These calculated values have been blurred a little, so none is exact

Q: What does approximate HSE06 give for a Cl atom occupying a C site paired with Si at a C site in 4H-SiC?
A: The neutral complex dissociation energy is -0.25 eV.